Properties predicted by machine learning (not first-principles results).

With ML-DFT (r2SCAN), we obtain for Li3Bi6Ag3Mg20S32 (R32) (temperature: 300) a r2SCAN-BTE orientationally averaged lattice thermal conductivity at 300 K in the isotopically pure limit of 1.2 W m-1 K-1. Calculations on glassy SnO2-In2O3-ZrO2 (23.3 mol% ZrO2 and 16.3 mol% In2O3, balance SnO2) with ML-DFT (r2SCAN) (remark: a learned potential made the glass) yield a static k value of 16. Calculations on PbMg24Zn7O32 (Pm-3m) with ML-hybrid DFT (HSE06) yield a high-frequency dielectric constant of 3.5. With ML-hybrid DFT (HSE06), we obtain for Sr2VN3(20-1) surface (C2/c) (from the bulk band edges) an IP of 3.7 eV.